Values estimated by a neural network for possibly hypothetical materials:

| compound | symmetry | system | method | remark | result |
|---|---|---|---|---|---|
| PbTm₂Se₄ (lead thulium selenide) | Pnma, #62 | (210) surface, from the bulk band edges | ML-r2SCAN+rVV10 | 4f levels left out | ionization potential 5.73 eV |
| Ca₃HfGe₂O₉ | P3̄m1, #164 | - | ML-r²SCAN | - | electron effective mass 0.39 m_e |
| Co2Th3Pt5 | Immm | (112) surface | an ML model of the study of adsorption in HSE06 (starting from r2SCAN's structures) | - | adsorption energy of CO by HSE06 -1.81 eV |
| Na2Mo2O7 | C2/m | - | ML-r²SCAN | - | hole mass 5.2 m_e |
| film of PdSb on diamond (001) | - | - | ML-r2SCAN with HSE06 band edges | this method failed a lab check | electron barrier 4.45 eV |
| Sb5S6 | C2/m | - | ML-r²SCAN | - | resistivity at 300 K 106 μΩ cm |
| film of VH₂ (111) (Fm3̄m) on CaPtO₃ (001) (Cmcm) | - | - | ML-r2SCAN+rVV10 | this method failed a lab check | work of separation 2.03 J/m² |
| β-Al₀.₂₅In₀.₅Ga₁.₂₅O₃/β-(Al₀.₃₇₅Ga₀.₆₂₅)₂O₃ heterojunction, (2̄01) orientation, at the in-plane lattice constant of β-Sc₂O₃ | - | - | an ML model of a dielectric-dependent hybrid with spin–orbit coupling | this method failed a lab check | electron barrier from the first layer into the second 0.71 eV |
| Fm-3m Ir(110) on Fm-3m CaO(100) | - | - | ML-r2SCAN+rVV10 | this method failed a lab check | work of separation 1.53 J/m² |
| amorphous B oxynitride with 50% N | - | - | ML-r2SCAN with HSE06's shift | a learned potential made the glass; this method failed a lab check | predicted Tauc gap 5.09 eV |
| amorphous Si46Al31Ca23 oxynitride with 87% N | - | - | ML-r2SCAN+rVV10 | a learned potential made the glass | formation energy -1.52 eV/atom |
| a-Si₈₆As₈W₆ | - | - | ML-r2SCAN+rVV10 | a learned potential made the glass | Young's modulus 98 GPa |
| amorphous Ga91C9 oxynitride with 16% N | - | - | ML-r²SCAN | a learned potential made the glass | static dielectric constant 11.4 |
| intermetallic FeIr₄Ca₄ | C2/m, #12 | - | ML-r²SCAN | - | bulk modulus 84 GPa |
| Sr₁₀As₂Se₇ | Pnnm, #58 | Sr vacancy (V(Sr)), in the growth that favours it most | ML-r2SCAN with HSE06 band edges | further charges may be stable | formation energy with Fermi level in mid gap 1.55 eV |
| Sb₂SiS₆ | C2/c, #15 | (001) surface | ML-r²SCAN | - | ionization potential 6.06 eV |
| CaMn₆GaGe₅ (calcium manganese gallium germanide) | P6̄m2, #187 | calcium–germanium anti-site defect pair, charge: 0 | ML-r²SCAN | - | energy to exchange two nearby atoms 2.63 eV |
| Sc₂C (011̄1) (P3̄m1)/GaAs (110) (F4̄3m) interface | - | - | ML-r2SCAN+rVV10 with HSE06 band edges | this method failed a lab check | electron barrier 0.46 eV |
| Zn2CuMn3 | P4/mmm | - | ML-r²SCAN | - | bulk modulus 96 GPa |
| Si/Si₀.₀₆₂₅Ge₀.₈₄₃₇₅Sn₀.₀₉₃₇₅ heterojunction, (001) orientation, at the in-plane lattice constant of Si | - | - | ML-HSE06 with spin–orbit coupling | this method failed a lab check | hole barrier from the first layer into the second -1.19 eV |
| TiGeO₄ | Cmmm, #65 | - | ML-HSE | without LO-TO splitting | highest zone-center phonon 842 cm-1 |
| HgZnO (31.25% Hg)/AlGaN (6.25% Al) heterojunction, (0001) orientation, at the in-plane lattice constant of GaN | - | - | ML-HSE06 with spin–orbit coupling | this method failed a lab check | electron barrier from the first layer into the second 1.17 eV |
| R-3m SnSb2Te4(0001) on Pnnm FeP2(010) | - | - | ML-r2SCAN+rVV10 with HSE06 band edges | - | valence offset (film less substrate) 1.04 eV |
| Sr₂₄HfGe₇O₄₀ | Imm2, #44 | - | ML-r²SCAN | - | predicted band gap 3.32 eV |